## Na₃PaO₄ [I4/mmm, #139]
ML-r2SCAN + spin-orbit coupling results
coefficient α of the SOC-induced valence-band spin splitting: 0.0000 eV Å